{"formula": "Hg₂B₈GeSe₃S₁₃", "sg": "R3m, #160", "xc": "ML-HSE06", "estimated bandgap [eV]": 1.9}